ML estimates for known or invented materials (not first-principles results)

| Compound | Space group | Case | Theory | Remark | Result |
|---|---|---|---|---|---|
| InBr₃ in bilayer form | - | - | ML-r²SCAN+rVV10 | this method failed a lab check | work of separation 0.176 J/m2 |
| amorphous SiO2/HfO2 with an oxide layer of 75% Pr and 25% Ta | - | - | ML-r²SCAN | a learned potential made the glass; this method failed a lab check; the HfO2 is largely crystalline | V_th shift -0.454 V |
| InW2SbO9 | C2/c | - | ML-r²SCAN | - | CBM effective mass 3.0 m0 |
| amorphous SiO₂/HfO₂ interface modified by an oxide layer of 75 at.% Lu and 25 at.% W on a cation basis | - | - | ML-r²SCAN | a learned potential made the glass; this method failed a lab check; the HfO2 is largely crystalline | V_th shift -0.121 V |
| film of tetragonal Zr₃Te (100) on cubic Li₂Se (110) | - | - | ML-r²SCAN+rVV10 | this method failed a lab check | work of separation 1.06 J/m2 |
| KAlIn2BiSe8 | C2/c | (11-1) surface | ML-r²SCAN+rVV10 | - | VBM depth below vacuum 5.17 eV |
| chalcopyrite CuAlTe₂ (001)/rhombohedral Ba₃Nb₂O₈ (0001) | - | - | ML-r²SCAN+rVV10 with HSE06 band edges | - | valence band offset (CuAlTe₂ relative to Ba₃Nb₂O₈) 0.01 eV |
| SnAs₂O₇ | Pnnm, #58 | - | ML-r²SCAN | - | CBM effective mass 0.43 m0 |
| Sc4CO3 | R-3m | - | ML-r²SCAN | - | formation energy -2.64 eV per atom |
| Zr₂NdLaO₇ | Imma, #74 | - | ML-r²SCAN | - | G 91 GPa |
| (111)-oriented AuOsMn₂ surface | Fm3̄m, #225 | - | ML-r²SCAN | - | workfunction 4.32 eV |
| AlLu₃N₄ | Cm, #8 | neutral vacant aluminum site, Al-rich chemical potentials | ML-r²SCAN | - | defect formation energy 6.66 eV |
| Ru₅TiSc₂Si₂ | P4/mbm, #127 | - | ML-r²SCAN | - | G 95 GPa |
| Ca2AlAu4Si3 | P-4m2 | - | ML-r²SCAN | - | plasma frequency 5.53 eV |
| (101̄)-oriented C₁₀H₂₂N₂O surface | C2/c, #15 | - | ML-r²SCAN+rVV10 | - | VBM depth below vacuum 5.09 eV |
| tungsten trioxide | Pnma, #62 | substitutional copper on the tungsten site | an ML model of the study of a defect (r²SCAN, against HSE06's band edges) | further charges may be stable | defect formation energy for a midgap Fermi level, minimized over the allowed atomic chemical potentials 4.39 eV |
| BiMg₂CaAs | P3m1, #156 | - | ML-r²SCAN and r²SCAN+rVV10 | - | ε_∞ 9.3 |
| Al₂FeMnCr₂ | P4mm, #99 | - | ML-r²SCAN | - | plasma frequency 2.38 eV |
| KTa₀.₅Sb₀.₅O₃/SrTiO₃ interface, strained to Sr₀.₅Ca₀.₅SnO₃ (001) | - | - | an ML model of a dielectric-dependent hybrid+SOC | this method failed a lab check | valence band offset (KTa₀.₅Sb₀.₅O₃ relative to SrTiO₃) -0.77 eV |
| CoSi₂ (111)/1L PdSe₂ | - | - | ML-r²SCAN+rVV10 with HSE06 band edges | this method failed a lab check | electron barrier height 1.02 eV |
| MoInCsO₄BrCl | C2/m, #12 | temperature: 300 | ML-r²SCAN | - | lattice contribution to the thermal conductivity at 300 K (directional average, single isotope per element, r2SCAN + BTE) 0.55 W/m·K |
| cubic LaSn₃ (110)/M'-GdTaO₄ (111̄) stack | - | - | ML-r²SCAN+rVV10 with HSE06 band edges | this method failed a lab check; 4f levels left out | electron barrier height 0.91 eV |
| Ca2CuIn3 | Cm | - | ML-r²SCAN | - | plasma frequency 4.08 eV |
| melt-quenched amorphous 62.4Ga₂O₃–29.1SnO₂–8.5Al₂O₃ (mol%) | - | - | ML-r²SCAN+rVV10 | a learned potential made the glass | Young's modulus of elasticity 128 GPa |